Estimated by a model fitted to DFT

## SiC, C-site N with an adjacent C vacancy [-3], 4H
ML-HSE06 results
activation energy for migration: 3.69 eV

## monoclinic HfO2 in P21/c, Ca on Hf's site next to interstitial Ni
ML-estimated HSE06 results
defect-pair binding energy for Ca_Hf(-2) + Ni_i(+3) → Ca_Hf–Ni_i(+1): 2.15 eV